- Ti3InAs (space group Cmcm), (130) surface: ML-DFT-PBEsol surface energy σ 1.54 J m-2
- Zn$_{4}$In$_{3}$Rh$_{6}$ (space group C2/m), (010) facet: ML-DFT-PBEsol surface energy σ 1.55 J m-2
- Ba$_{2}$Ac$_{2}$Er$_{2}$Co$_{7}$B$_{6}$ (space group Cmcm), (131) facet: ML-DFT (r2SCAN) surface energy σ 1.09 J m-2
- C6H7AuN4 (001) (space group P-1): ML-DFT (r2SCAN) surface energy σ 0.09 J m-2
- TaSnH (space group P$\bar{6}$m2), (11$\bar{2}$2) facet: ML-DFT (r2SCAN) surface energy σ 1.26 J m-2
- Zr$_{3}$Mo (space group Pm$\bar{3}$n), (111) facet: ML-DFT (r2SCAN) surface energy σ 1.71 J m-2
- Mg2SnZrO6 (space group P21/c), (010) surface: ML-DFT (r2SCAN) surface energy σ 1.45 J m-2
- Hf$_{4}$O (space group R$\bar{3}$), (0001) facet: ML-DFT (r2SCAN) surface energy σ 1.93 J m-2